amorphous Ta83Lu17 oxynitride with 40% N by ML-r2SCAN+rVV10 (remark: a learned potential made the glass) => formation energy -2.42 eV/atom
monoclinic ordered W0.5Mo0.5O3 in Pm, monoclinic, neutral v(Mo), Mo-rich limit by ML-r2SCAN meta-GGA => defect formation energy 12.09 eV
hexagonal ruthenium in P63/mmc, hexagonal, single niobium impurity atom by ML-r2SCAN meta-GGA => heat of solution from its element -0.55 eV
(1 1 0)-oriented orthorhombic Sn3WN6 surface in Cmc21, orthorhombic by ML-r2SCAN meta-GGA => ionization potential 5.97 eV
amorphous Hf53Mo47 oxynitride with 34% N by ML-r2SCAN+rVV10 (remark: a learned potential made the glass) => formation energy -2.45 eV/atom
SnSe₂ in P2₁/c, no. 14, substitutional samarium on the tin site by ML-HSE06 hybrid DFT (remark: further charges may be stable; 4f levels left out) => transition level above valence band (+1/0) 0.64 eV
CoPd3Ge2 in P4/mmm, (103) surface by ML-r2SCAN meta-GGA => work function 4.74 eV
orthorhombic V40Ag3Au21 in Pnc2, orthorhombic by ML-r2SCAN, quasi-harmonic to first order => mean linear thermal expansion at 300 K by r2SCAN 10.6 10⁻⁶/K
Li4SrBi2 in R-3m by ML-r2SCAN, averaged at 300 K, over all directions => mean hole mass 0.34 mₑ
titanium on top of amorphous silica by ML-r2SCAN meta-GGA (remark: a learned potential made the glass) => unrelaxed work of separation 3.48 J/m²
Zn3(VO4)2 in P21/c, interstitial O by ML-HSE06 hybrid DFT (remark: further charges may be stable) => transition level above valence band (+1/0) 1.17 eV
single-layer lead iodide on a palladium(111) electrode by ML-r2SCAN+rVV10 with HSE06 band edges (remark: this method failed a lab check) => electron barrier 0.66 eV
Co6B5 in C2/c by ML-r2SCAN meta-GGA => predicted band gap 0.00 eV
orthorhombic BaMn3S4 in Pbcm, orthorhombic by ML-HSE06 hybrid DFT => predicted band gap 2.94 eV
Sc3Mo on amorphous ZrO2 by ML-r2SCAN meta-GGA (remark: a learned potential made the glass; this method failed a lab check) => effective work function 3.58 eV
monolayer ZrSe3 on TiTe2 by ML-r2SCAN+rVV10 => unrelaxed work of separation 0.28 J/m²
BiScO3/SrZr0.25Hf0.75O3 on BaZrO3(001) by an ML model of a dielectric-dependent hybrid+SOC (remark: this method failed a lab check) => electron barrier from the first layer into the second 1.81 eV
orthorhombic Cs3Ti2ON3 in Pnma, orthorhombic, T/K = 300 by ML-r2SCAN meta-GGA => isotopically pure lattice thermal conductivity 1.72 W/(m K)
tetragonal Hf2NbFe12Si18 in I-42m, tetragonal by ML-r2SCAN meta-GGA => shear modulus 133 GPa
amorphous 31.9La2O3–61.1TiO2–6.9Lu2O3 (mol%) by ML-r2SCAN with HSE06's shift (remark: a learned potential made the glass; this method failed a lab check) => predicted Tauc gap 4.55 eV
Ge/GaAs0.5Sb0.5 on GaAs(001) by ML-HSE06+SOC (remark: this method failed a lab check) => hole barrier from the first layer into the second -0.03 eV
Hg3TeSe2 in Ama2 by ML-r2SCAN+rVV10 => shear modulus 12.0 GPa
amorphous Al70Sr17Hf13 oxynitride with 48% N by ML-r2SCAN+rVV10 (remark: a learned potential made the glass) => Young's modulus 142 GPa
KBiBeF6 in P21/m by ML-r2SCAN meta-GGA => predicted band gap 5.95 eV